Calculated results with some random noise added

Compound & Case & Theory & Binding energy (positive if they attract) (Nb_Zr(+1) + Si_Zr(+1) → Nb_Zr–Si_Zr(+2)) [eV] \\
\hline
m-zirconia & Nb$_\text{Zr}$–Si$_\text{Zr}$ center & approximate DFT-HSE06 & 0.65 \\